PdBiLaS$_5$ (Pca2$_1$) | ML-r²SCAN and r²SCAN+rVV10 | electronic dielectric constant: 12.6
WTi$_3$Sr$_{10}$O$_{19}$ (Cmcm) | ML-r²SCAN | formation energy: -3.20 eV per atom
Fm-3m KCl(100) on Ia-3 Lu2O3(110) | ML-r²SCAN+rVV10 with HSE06 band edges | hole barrier from KCl into Lu$_2$O$_3$: -1.53 eV
V$_3$Al$_4$MgB$_4$O$_{16}$ (P4mm), (101) surface plane, from the bulk band edges | ML-r²SCAN+U | ionization potential: 4.06 eV